CaO(100) deposited on PtO2(010); ML-r2SCAN+rVV10 with HSE06 band edges; valence-band edge of CaO above that of PtO2 0.5 eV
cubic SrZrO3(110) deposited on AgTcO4(001); ML-r2SCAN+rVV10 with HSE06 band edges; valence-band edge of SrZrO3 above that of AgTcO4 0.5 eV
Y2SiO5(10-1) deposited on GaO2H(100); ML-r2SCAN+rVV10 with HSE06 band edges; valence-band edge of Y2SiO5 above that of GaO2H 0.6 eV
MgO2H2(0001) deposited on AlInAs2(100) [zincblende (110)]; ML-r2SCAN+rVV10 with HSE06 band edges; valence-band edge of MgO2H2 above that of AlInAs2 -0.6 eV
rhombohedral GeTe(11-20) deposited on BaS(100); ML-r2SCAN+rVV10 with HSE06 band edges; valence-band edge of GeTe above that of BaS 1.7 eV
K3As(10-10) deposited on LaYO3(110); ML-r2SCAN+rVV10 with HSE06 band edges; valence-band edge of K3As above that of LaYO3 2.7 eV
CrBr3(0001) deposited on cubic GaN(111)A, fit 2; ML-r2SCAN+rVV10 with HSE06 band edges; valence-band edge of CrBr3 above that of GaN -0.5 eV
GaAs(110) deposited on Si2N2O(110); ML-r2SCAN+rVV10 with HSE06 band edges; valence-band edge of GaAs above that of Si2N2O 2.0 eV
BaF2(110) deposited on BiTaO4(010); ML-r2SCAN+rVV10 with HSE06 band edges; valence-band edge of BaF2 above that of BiTaO4 -2.8 eV
MoSe2(0001) deposited on Sb2Se3(100); ML-r2SCAN+rVV10 with HSE06 band edges; valence-band edge of MoSe2 above that of Sb2Se3 0.1 eV
Sr2TiO4(001) deposited on Ba3GeO(010); ML-r2SCAN+rVV10 with HSE06 band edges; valence-band edge of Sr2TiO4 above that of Ba3GeO -3.3 eV
Rb2S(111) deposited on PbSe(100); ML-r2SCAN+rVV10 with HSE06 band edges; valence-band edge of Rb2S above that of PbSe -0.7 eV
Sb2Se3(100) deposited on tetragonal GeO2(100), fit 2; ML-r2SCAN+rVV10 with HSE06 band edges; valence-band edge of Sb2Se3 above that of GeO2 3.4 eV
R-3m KLaO2(0001) on P42/nmc ZrO2(001); ML-r2SCAN+rVV10 with HSE06 band edges; valence-band edge of KLaO2 above that of ZrO2 4.7 eV
BaGeF6(10-10) deposited on Ba2TiO4(001); ML-r2SCAN+rVV10 with HSE06 band edges; valence-band edge of BaGeF6 above that of Ba2TiO4 -4.2 eV
P3121 AlPO4(0001) on P63/mmc MoS2(0001); ML-r2SCAN+rVV10 with HSE06 band edges; valence-band edge of AlPO4 above that of MoS2 -2.8 eV